Approximate values from a learned model for real and hypothetical materials:

Within ML-r2SCAN with HSE06 band edges, a tungsten substitutional on niobium in Be4AlNbO8 (#14) (remark: further charges may be stable) is found to have a trap level Et − Ev (0/-) of 4.6 eV.
amorphous Si37Y31Sr20La12 oxynitride with 18% N was studied in ML-r2SCAN with HSE06's shift (remark: a learned potential made the glass; this method failed a lab check), where its predicted Tauc gap energy ET equals 4.4 eV.